Learned estimates of DFT results for known or invented materials:

[ML-DD-RSH-CAM] Li2SrCr2Se5 (No. 13), point defect v_{Se} (remark: further charges may be stable): donor level (1+/0) above E_v = 1.2 eV
[ML-HSE06] TlAgTe (Pnma), Pb on Tl's site (remark: further charges may be stable): donor level (1+/0) above E_v = 1.1 eV